Compound, Functional, Remark, Young's modulus [GPa]
"Sb–Te–Se glass (9 at.% Sb, 82 at.% Te and 9 at.% Se)", ML-r²SCAN+rVV10, a learned potential made the glass, 19.3
amorphous Ge51S38Te11, ML-r²SCAN+rVV10, a learned potential made the glass, 34.4
amorphous Hf68Ga32 oxide, ML-r²SCAN+rVV10, a learned potential made the glass, 139
"Ti–Si–H glass (21 at.% Ti, 40 at.% Si and 39 at.% H, 2.170 g/cm3)", ML-r²SCAN+rVV10, a learned potential made the glass, 105
"B–C glass (65 at.% B and 35 at.% C, 2.529 g/cm3)", ML-r²SCAN+rVV10, a learned potential made the glass, 380
AlYSiOx glass (Al:Y:Si = 48:27:25), ML-r²SCAN+rVV10, a learned potential made the glass, 110
AlSiBOx glass (Al:Si:B = 49:27:24), ML-r²SCAN+rVV10, a learned potential made the glass, 83
"Hf-Al-O-N glass (cation ratio Hf:Al = 92:8, N/(N+O) = 0.45)", ML-r²SCAN+rVV10, a learned potential made the glass, 167
LaSrHfOx glass (La:Sr:Hf = 64:24:12), ML-r²SCAN+rVV10, a learned potential made the glass, 74
"In–Ga–S glass (22 at.% In, 16 at.% Ga and 62 at.% S)", ML-r²SCAN+rVV10, a learned potential made the glass, 40.5
HfMgNbAlOx glass (Hf:Mg:Nb:Al = 73:11:11:5), ML-r²SCAN+rVV10, a learned potential made the glass, 141
amorphous Ti oxynitride with 51% N, ML-r²SCAN+rVV10, a learned potential made the glass, 161
"Ti–Si–B glass (30 at.% Ti, 66 at.% Si and 4 at.% B)", ML-DFT (r2SCAN), a learned potential made the glass; the modulus is about 15% above a fully relaxed glass's, 135
TeSnWOx glass (Te:Sn:W = 47:45:8), ML-r²SCAN+rVV10, a learned potential made the glass, 68
"silicon phosphorus lanthanum oxide glass (P/(Si+P+La) = 0.11, La/(Si+P+La) = 0.06)", ML-r²SCAN+rVV10, a learned potential made the glass, 62
"Hf-Si-Ge-O-N glass (cation ratio Hf:Si:Ge = 51:27:22, N/(N+O) = 0.28)", ML-r²SCAN+rVV10, a learned potential made the glass, 127
ZnHfSiInOx glass (Zn:Hf:Si:In = 62:26:8:4), ML-r²SCAN+rVV10, a learned potential made the glass, 104
"non-crystalline Co–Sn–B (87 at.% Co, 7 at.% Sn and 6 at.% B)", ML-DFT (r2SCAN), a learned potential made the glass; the modulus is about 15% above a fully relaxed glass's, 139
amorphous B50N35H15 at 2.103 g/cm³, ML-r²SCAN+rVV10, a learned potential made the glass, 181
"non-crystalline Mg–Fe (57 at.% Mg and 43 at.% Fe, 2.113 g/cm3)", ML-r²SCAN+rVV10, a learned potential made the glass, 70
"niobium barium boron titanium oxide glass (Ba/(Nb+Ba+B+Ti) = 0.11, B/(Nb+Ba+B+Ti) = 0.06, Ti/(Nb+Ba+B+Ti) = 0.05)", ML-r²SCAN+rVV10, a learned potential made the glass, 63
amorphous Ni95Li5 oxide, ML-r²SCAN+rVV10, a learned potential made the glass, 103
AlLaZrOx glass (Al:La:Zr = 53:25:22), ML-r²SCAN+rVV10, a learned potential made the glass, 115
LaZrSiOx glass (La:Zr:Si = 60:26:14), ML-r²SCAN+rVV10, a learned potential made the glass, 90